## Al₂GeTe(110) slab (space group Pmc2₁, orthorhombic)
ML-DFT (r2SCAN) results
ionization potential: 4.98 eV

## VOBr₃(010) slab (space group P2/c, monoclinic)
ML-r²SCAN+rVV10 results
ionization potential: 7.29 eV

## CsTiReN₄(0001) slab (space group P3̄, trigonal)
ML-r²SCAN+rVV10 results
ionization potential: 4.19 eV

## ZnCl₂(010) slab (space group Ibam, orthorhombic)
ML-r²SCAN+rVV10 results
ionization potential: 8.17 eV

## Li₃C₂Br(010) slab (space group Cm, monoclinic)
ML-DFT (r2SCAN) results
ionization potential: 5.79 eV

## Cs2CuAsO4 (space group P21/m), (10-1) surface
ML-r²SCAN+rVV10 results
ionization potential: 3.22 eV

## CsSnSb(211) slab (space group Pnma, orthorhombic)
ML-DFT (r2SCAN) results
ionization potential: 3.55 eV

## BeCrAl2SiN5 (space group P21), (10-1) surface
ML-DFT (r2SCAN) results
ionization potential: 4.26 eV

## NaY2TiO5Cl (space group P4/nmm), (102) surface
ML-r²SCAN+rVV10 results
ionization potential: 5.63 eV

## LiAcTh₂N₄(100) slab (space group Aem2, orthorhombic)
ML-DFT (r2SCAN) results
ionization potential: 2.84 eV

## CaPbAc₂O₆(100) slab (space group P2₁/c, monoclinic)
ML-DFT (r2SCAN) results
ionization potential: 5.30 eV

## CaMgZn2SiTe7 (space group P21/m), (20-1) surface
ML-DFT (r2SCAN) results
ionization potential: 5.03 eV

## VPO₄·H₂O(201̄) slab (space group C2/c, monoclinic)
ML-r²SCAN+U+rVV10 results
ionization potential: 6.54 eV

## CuCdRhO3 (space group R3m), (11-20) surface
ML-DFT (r2SCAN) results
ionization potential: 4.64 eV

## KSmMnWO₆(001) slab (space group P2₁, monoclinic)
ML-r²SCAN+U results
remark: 4f levels left out
ionization potential: 2.80 eV

## IrSbSe(112) slab (space group P2₁/c, monoclinic)
ML-r²SCAN+rVV10 results
ionization potential: 5.12 eV

## Zn₂AsI(100) slab (space group Pna2₁, orthorhombic)
ML-r²SCAN+rVV10 results
ionization potential: 5.54 eV

## Ca3V2Sn3O14 (space group Cc), (010) surface
ML-DFT (r2SCAN) results
ionization potential: 6.58 eV

## CuCdAlTe₃(010) slab (space group Cc, monoclinic)
ML-DFT (r2SCAN) results
ionization potential: 5.04 eV

## RbF(001) slab (space group P4/nmm, tetragonal)
ML-DFT (r2SCAN) results
ionization potential: 5.87 eV

## Hg₂OS(101) slab (space group P1̄, triclinic)
ML-DFT (r2SCAN) results
ionization potential: 6.11 eV

## As6O11 (space group P-1), (103) surface
ML-r²SCAN+U+rVV10 results
ionization potential: 6.84 eV

## ZnAu₂GeO₄(110) slab (space group I4̄2d, tetragonal)
ML-DFT (r2SCAN) results
ionization potential: 6.21 eV

## Mg₂AtTaO₆(121̄) slab (space group P2₁/m, monoclinic)
ML-DFT (r2SCAN) results
ionization potential: 5.70 eV

## CuB₃Sb₂Te₂(110) slab (space group Pmc2₁, orthorhombic)
ML-DFT (r2SCAN) results
ionization potential: 4.65 eV

## Fe2ZrO5 (space group Pbam), (010) surface
ML-DFT (r2SCAN) results
ionization potential: 6.34 eV

## CaLa2MoO6 (space group P21/c), (10-1) surface
ML-r²SCAN+rVV10 results
ionization potential: 3.39 eV

## Ta₃Cu₃Bi₄(110) slab (space group I4̄3d, cubic)
ML-DFT (r2SCAN) results
ionization potential: 4.53 eV

## YHoO₂S(130) slab (space group Cmcm, orthorhombic)
ML-DFT (r2SCAN) results
remark: 4f levels left out
ionization potential: 4.91 eV

## SrSb₂S₄(302) slab (space group Cmcm, orthorhombic)
ML-DFT (r2SCAN) results
ionization potential: 4.81 eV

## Mg(BF₄)₂(100) slab (space group P4/nnc, tetragonal)
ML-DFT (r2SCAN) results
ionization potential: 10.21 eV

## BiCuP₂Se₆(21̄2) slab (space group P1̄, triclinic)
ML-DFT (r2SCAN) results
ionization potential: 5.47 eV